Output of a DFT surrogate for materials that may not exist

According to ML-GW (G0W0@r2SCAN), CsVS4 (space group Cc) has a predicted band gap of 2.20 eV. According to ML-HSE06, Na$_3$AlTe$_2$ (space group R-3c) has a predicted band gap of 1.82 eV. According to ML-HSE06, Ba$_2$TbGaO$_5$ (space group Cmc2$_1$) (remark: 4f levels left out) has a predicted band gap of 4.55 eV. According to ML-GW (G0W0@r2SCAN), AgCa$_2$GaSe$_4$ (space group I-42m) has a predicted band gap of 2.97 eV. At the ML-HSE06 level, GaGeAsS (space group P-6m2) shows a predicted band gap of 1.25 eV. At the ML-HSE06 level, Rb$_2$Pu$_3$TeS$_8$ (space group C2/m) shows a predicted band gap of 0.04 eV. According to ML-HSE06, Ho$_3$CuGeS$_7$ (space group P6$_3$) (remark: 4f levels left out) has a predicted band gap of 2.76 eV. According to ML-HSE06, Li$_3$C$_2$Br (space group Cm) has a predicted band gap of 4.61 eV.